Estimated by a model fitted to DFT

Compound  Theory  Remark  Work of separation [J/m²]
tetragonal V3S(110)/orthorhombic dimolybdenum carbide (010) stack  ML-predicted r2SCAN+rVV10  -  4.06
tetragonal yttrium tetraboride (100)/monoclinic gadolinium tantalate (010) stack  ML-predicted r2SCAN+rVV10  this method failed a lab check: work of separation  1.35
P4/mmm MnPt(101) on P-6m2 MoP(10-11)  ML-predicted r2SCAN+rVV10  -  3.41
Pnma HfSi(210) on P21/c TaON(100)  ML-predicted r2SCAN+rVV10  this method failed a lab check: work of separation  1.89
Ce(001) on WO2(100) (tugarinovite structure)  ML-predicted r2SCAN+rVV10  this method has passed no lab check, and failed one on pairs that react  2.7
tetragonal NbRu(101)/tetragonal TiAlN2(110) [rock salt (100)] stack  ML-predicted r2SCAN+rVV10  -  3.15
hexagonal Nb3Se4(10-10)/tetragonal indium(110) stack  ML-predicted r2SCAN+rVV10  -  1.28
monoclinic tantalum diarsenide (20-1)/hexagonal ZrNi3(10-10) stack  ML-predicted r2SCAN+rVV10  -  3.48